Estimates for ideal, clean interfaces

Task: estimate the estimated r²SCAN+rVV10 result for the Im-3m Nb(111)/P-3m1 CaMg2Sb2(0001) interface (remark: this method failed a lab check: work of separation).
Answer: work of separation W_sep 2.52 J/m²

Task: estimate the estimated r²SCAN+rVV10 result for the Cmcm TiSi2(021)/P63/mmc Tc(0001) interface.
Answer: work of separation W_sep 4.23 J/m²

Task: estimate the estimated r²SCAN+rVV10 result for the P21 Te2O5(001)/R-3c GaF3(01-12) interface.
Answer: work of separation W_sep 1.59 J/m²

Q: What does estimated r²SCAN+rVV10 give for the Ibam SiS2(100)/P63/mmc MoS2(0001) interface?
A: The work of separation W_sep is 0.16 J/m².

Task: estimate the estimated r²SCAN+rVV10 result for the R-3 Pd20Te7(01-12)/I4/mmm Sr2ZnN2(001) interface (remark: this method failed a lab check: work of separation).
Answer: work of separation W_sep 1.26 J/m²

Q: What does estimated r²SCAN+rVV10 give for R-3m B6P(10-11) on Pna21 BiInO3(010)?
A: The work of separation W_sep is 2.91 J/m².

Task: estimate the estimated r²SCAN+rVV10 result for P42/mnm TaO2(110) on I4/mmm Bi2O2Se(112) (remark: this method failed a lab check: work of separation).
Answer: work of separation W_sep 1.1 J/m²

Q: What does estimated r²SCAN+rVV10 give for the Fm-3m Au(110)/F-43m AlAs(111)B interface (remark: this method failed a lab check: work of separation)?
A: The work of separation W_sep is 2.07 J/m².

Q: What does estimated r²SCAN+rVV10 give for the Pnma Pt2Ge3(001)/Im-3m Na(110) interface?
A: The work of separation W_sep is 1.4 J/m².

Task: estimate the estimated r²SCAN+rVV10 result for Fm-3m ThSe(100) on Fm-3m LiBr(100) (remark: this method failed a lab check: work of separation).
Answer: work of separation W_sep 0.46 J/m²

Task: estimate the estimated r²SCAN+rVV10 result for the Pnma Ca2Si(100)/Pnma SrCaSn(001) interface.
Answer: work of separation W_sep 1.01 J/m²

Q: What does estimated r²SCAN+rVV10 give for I41/amd Sn(100) on P63mc PbI2(0001) [4H polytype] (remark: this method failed a lab check: work of separation)?
A: The work of separation W_sep is 0.24 J/m².

Q: What does estimated r²SCAN+rVV10 give for the P63/mmc NiSb(0001)/I41/amd YPO4(100) interface (remark: this method failed a lab check: work of separation)?
A: The work of separation W_sep is 1.09 J/m².

Q: What does estimated r²SCAN+rVV10 give for the I4/mmm TaNi2(001)/I-42m V3S(110) interface?
A: The work of separation W_sep is 4.42 J/m².

Task: estimate the estimated r²SCAN+rVV10 result for the Pnnm NiSb2(110)/Pnma FeB(210) interface.
Answer: work of separation W_sep 2.47 J/m²

Task: estimate the estimated r²SCAN+rVV10 result for MgF2(101) covered by Al(001) (remark: this method failed a lab check: a work of adhesion's change between two substrates).
Answer: work of separation W_sep 0.34 J/m²

Q: What does estimated r²SCAN+rVV10 give for the P-62m TaN(10-10)/P-3m1 Sm2O2S(0001) interface (remark: this method failed a lab check: work of separation)?
A: The work of separation W_sep is 2.52 J/m².

Task: estimate the estimated r²SCAN+rVV10 result for the Pm-3m LuMg(111)/Fm-3m K2S(111) interface (remark: this method failed a lab check: work of separation).
Answer: work of separation W_sep 1.16 J/m²

Q: What does estimated r²SCAN+rVV10 give for the Fm-3m ZrN(100)/Cmc21 WP2(010) interface?
A: The work of separation W_sep is 1.91 J/m².

Task: estimate the estimated r²SCAN+rVV10 result for Tl(0001) on Sc2O3(110) (bixbyite structure) (remark: this method failed a lab check: a work of adhesion's change between two substrates).
Answer: work of separation W_sep 0.58 J/m²

Task: estimate the estimated r²SCAN+rVV10 result for the P63/mmc Co(10-10)/Ibam Ba2ZnBi2(010) interface (remark: this method failed a lab check: work of separation).
Answer: work of separation W_sep 1.45 J/m²

Task: estimate the estimated r²SCAN+rVV10 result for the Pm-3m LaSn3(110)/Fd-3m MgCu2(110) interface.
Answer: work of separation W_sep 2.18 J/m²

Q: What does estimated r²SCAN+rVV10 give for the Cmcm ScGe(111)/Cmc21 Ca3Ti2O7(110) interface (remark: this method failed a lab check: work of separation)?
A: The work of separation W_sep is 0.99 J/m².

Q: What does estimated r²SCAN+rVV10 give for the R-3m Bi(01-15)/Cmcm BaZnOS(001) interface (remark: this method failed a lab check: work of separation)?
A: The work of separation W_sep is 0.37 J/m².

Task: estimate the estimated r²SCAN+rVV10 result for Cmcm ZrSi2(010) on F-43m ScNiSb(110) (remark: this method failed a lab check: work of separation).
Answer: work of separation W_sep 2.43 J/m²

Q: What does estimated r²SCAN+rVV10 give for LiTaO3(11−20) covered by Sr(111) (remark: this method failed a lab check: a work of adhesion's change between two substrates)?
A: The work of separation W_sep is 1.42 J/m².

Task: estimate the estimated r²SCAN+rVV10 result for I41md NbAs(001) on Im-3m Ta(110).
Answer: work of separation W_sep 4.97 J/m²

Q: What does estimated r²SCAN+rVV10 give for P63/mmc Lu(10-11) on Fm-3m Al(110)?
A: The work of separation W_sep is 2.58 J/m².

Task: estimate the estimated r²SCAN+rVV10 result for the Fd-3m PrPt2(110)/Cmcm Y3Ge4(001) interface.
Answer: work of separation W_sep 2.96 J/m²

Task: estimate the estimated r²SCAN+rVV10 result for the I4/mcm Hf2Si(001)/P42/mnm SnO2(100) interface (remark: this method failed a lab check: work of separation).
Answer: work of separation W_sep 4.63 J/m²

Task: estimate the estimated r²SCAN+rVV10 result for Immm RbO(001) on Pm-3m BaZrO3(110).
Answer: work of separation W_sep 0.34 J/m²

Q: What does estimated r²SCAN+rVV10 give for the R-3m RbSmO2(0001)/I41/a ZrGeO4(112) interface?
A: The work of separation W_sep is 0.71 J/m².